Machine-learning estimates, not calculations

At the ML-estimated HSE level, substitutional As paired with Fe at an interstitial site (As<sub>Si</sub>–Fe<sub>i</sub>) in diamond cubic silicon (Fd-3m, cubic) (remark: shallow levels aren't counted) shows a transition level ε(+2/+1) measured down from the CBM of 0.85 eV.
At the estimated HSE level, Ba replacing Zr paired with a vacancy on the O sublattice (Ba<sub>Zr</sub>–V<sub>O</sub>) in ordered Hf<sub>0.5</sub>Zr<sub>0.5</sub>O<sub>2</sub> (Pc, monoclinic) (chemically ordered alloy) (remark: shallow levels aren't counted) shows a transition level ε(-2/-4) measured from the VBM of 5.37 eV.
At the ML-estimated HSE level, Be replacing Al paired with Mg replacing Al (Be<sub>Al</sub>–Mg<sub>Al</sub>) in zincblende aluminum arsenide (F-43m, cubic) shows an association energy (positive if bound) for Be<sub>Al</sub>′ + Mg<sub>Al</sub>′ -> (Be<sub>Al</sub>-Mg<sub>Al</sub>)′′ of -0.35 eV.
According to ML-estimated HSE, Au replacing Si paired with P replacing Si (Au<sub>Si</sub>–P<sub>Si</sub>) in 4H-silicon carbide (remark: shallow levels aren't counted) has a transition level ε(-1/-2) measured from the VBM of 2.5 eV.
According to estimated HSE, Be on Hf's site next to Be on Hf's site in HfSiO4 (I41/amd) has an association energy (positive if bound) for Be<sub>Hf</sub>′′ + Be<sub>Hf</sub>′′ -> (Be<sub>Hf</sub>-Be<sub>Hf</sub>)′′′′ of -1 eV.
According to estimated HSE, Sn replacing In paired with Be at an interstitial site (Sn<sub>In</sub>–Be<sub>i</sub>) in zincblende indium phosphide has an association energy (positive if bound) for neutral pair from neutral constituents of 0.3 eV.
At the estimated HSE level, Nb on Ti's site next to Sr on Ti's site in rutile TiO2 (P42/mnm) (remark: shallow levels aren't counted) shows a transition level ε(+1/-1) measured from the VBM of 0.67 eV.
According to surrogate HSE, Re replacing In paired with S replacing O (Re<sub>In</sub>–S<sub>O</sub>) in IGZO (P2/m, monoclinic) (chemically ordered alloy) has an association energy (positive if bound) for Re<sub>In</sub><sup>•••</sup> + S<sub>O</sub><sup>×</sup> -> (Re<sub>In</sub>-S<sub>O</sub>)<sup>•••</sup> of 0.01 eV.
At the ML-predicted r²SCAN level, vacancy-mediated K diffusion on the Ta sublattice in bcc tantalum shows a migration barrier of 1.29 eV.
At the estimated r²SCAN level, Ge migration by the interstitial mechanism in YF3 (Pnma) (orthorhombic, charge 0) shows a migration barrier of 0.69 eV.
According to estimated HSE, Be replacing Ti paired with Zr replacing Sr (Be<sub>Ti</sub>–Zr<sub>Sr</sub>) in tetragonal strontium titanate (remark: shallow levels aren't counted) has a transition level ε(+2/0) measured from the VBM of 0.82 eV.
According to ML-predicted HSE, P replacing Al paired with N at an interstitial site (P<sub>Al</sub>–N<sub>i</sub>) in alpha-alumina (R-3c, rhombohedral) has an association energy (positive if bound) for P<sub>Al</sub><sup>••</sup> + N<sub>i</sub>′ -> (P<sub>Al</sub>-N<sub>i</sub>)<sup>•</sup> of 2.18 eV.
According to estimated HSE, Fe replacing Zr paired with Hf replacing Zr (Fe<sub>Zr</sub>–Hf<sub>Zr</sub>) in baddeleyite (zirconia) has an association energy (positive if bound) for Fe<sub>Zr</sub><sup>×</sup> + Hf<sub>Zr</sub><sup>×</sup> -> (Fe<sub>Zr</sub>-Hf<sub>Zr</sub>)<sup>×</sup> of 0.03 eV.
At the surrogate HSE level, interstitial Cr diffusion in hexagonal boron nitride (3+ charge state) shows a migration barrier of 0.92 eV.
According to surrogate HSE, Cr at an interstitial site paired with H at an interstitial site (Cr<sub>i</sub>–H<sub>i</sub>) in 2H-aluminum nitride (remark: shallow levels aren't counted) has a transition level ε(0/-1) measured from the VBM of 4.71 eV.
According to ML-predicted r²SCAN, interstitial As diffusion in rhombohedral lanthanum aluminate (3+ charge state) has a migration barrier of 1.85 eV.
According to ML-estimated HSE, B replacing In paired with Ca replacing In (B<sub>In</sub>–Ca<sub>In</sub>) in bixbyite indium oxide has an association energy (positive if bound) for B<sub>In</sub><sup>•</sup> + Ca<sub>In</sub><sup>•</sup> -> (B<sub>In</sub>-Ca<sub>In</sub>)<sup>••</sup> of 0.7 eV.
At the ML-predicted HSE level, Hf replacing W paired with Ta replacing W (Hf<sub>W</sub>–Ta<sub>W</sub>) in 2H-tungsten diselenide shows an association energy (positive if bound) for Hf<sub>W</sub><sup>×</sup> + Ta<sub>W</sub>′ + h⁺ -> (Hf<sub>W</sub>-Ta<sub>W</sub>)<sup>×</sup> of 0.13 eV.
At the estimated r²SCAN level, interstitial Zr diffusion in rutile tin dioxide (2+ charge state) shows a migration barrier of 1.31 eV.
According to ML-HSE, La replacing Ge paired with Sn replacing Ge (La<sub>Ge</sub>–Sn<sub>Ge</sub>) in quartz-type germanium dioxide has an association energy (positive if bound) for La<sub>Ge</sub><sup>×</sup> + Sn<sub>Ge</sub><sup>×</sup> -> (La<sub>Ge</sub>-Sn<sub>Ge</sub>)<sup>×</sup> of 0.23 eV.
At the surrogate HSE level, La replacing Hf paired with Na replacing Hf (La<sub>Hf</sub>–Na<sub>Hf</sub>) in monoclinic hafnium oxide shows an association energy (positive if bound) for La<sub>Hf</sub><sup>×</sup> + Na<sub>Hf</sub><sup>×</sup> -> (La<sub>Hf</sub>-Na<sub>Hf</sub>)<sup>×</sup> of 0.99 eV.
According to ML-HSE, Cu on Ga's site next to interstitial Co in zinc-blende GaAs (F-43m) (remark: shallow levels aren't counted) has a transition level ε(0/-1) measured from the VBM of 0.23 eV.
According to surrogate HSE, Ga replacing Si paired with Sn replacing Si (Ga<sub>Si</sub>–Sn<sub>Si</sub>) in alpha-quartz silica has an association energy (positive if bound) for Ga<sub>Si</sub>′ + Sn<sub>Si</sub>′ -> (Ga<sub>Si</sub>-Sn<sub>Si</sub>)′′ of -1.11 eV.
According to surrogate HSE, As replacing O paired with N replacing O (As<sub>O</sub>–N<sub>O</sub>) in wurtzite zinc oxide has an association energy (positive if bound) for As<sub>O</sub><sup>•</sup> + N<sub>O</sub><sup>••</sup> -> (As<sub>O</sub>-N<sub>O</sub>)<sup>•••</sup> of 2.07 eV.